Estimates for ideal, clean interfaces

## film of CsCl-type LiTl (100) on monoclinic TiO (001)
surrogate r2SCAN+rVV10 results
work of separation (WoS): 1.65 J m⁻²

## TiN (001)/HfGeO₄ (001) stack
surrogate r2SCAN+rVV10 results
remark: this method failed a lab check: a work of adhesion's change between two substrates
interfacial cleavage energy: 1.31 J m⁻²

## film of tetragonal VNi₃ (101) on cubic FeRh (100)
surrogate r2SCAN+rVV10 results
work of separation (WoS): 4.91 J m⁻²

## C2/c GdNbO4(110) on Fm-3m KBr(100)
surrogate r2SCAN+rVV10 results
work of separation (WoS): 0.6 J m⁻²